Estimates for ideal, clean interfaces

Crystal & Theory & Remark & Work of separation [J/m²] \\
\hline
Cmcm YGe3(010) on I-42d CuAlSe2(110) & surrogate r2SCAN+rVV10 & this method failed a lab check: work of separation & 1.4 \\
Ba2SnO4(001) [I4/mmm]/OsAl2(101) [I4/mmm] stack & surrogate r2SCAN+rVV10 & - & 1.74 \\
In4Sn3O12(001) [P-1]/AgBr(100) [Fm-3m] stack & surrogate r2SCAN+rVV10 & - & 0.73 \\
Mo5Ge3(101) [I4/mcm]/YB4(110) [P4/mbm] stack & surrogate r2SCAN+rVV10 & - & 3.3 \\